Estimated by a model fitted to DFT

[ML-predicted r2SCAN+rVV10] R-3m Bi(01-12) on P42/mnm MgSb2O6(100) (remark: this method failed a lab check: work of separation): work of interfacial separation = 0.7 J m-2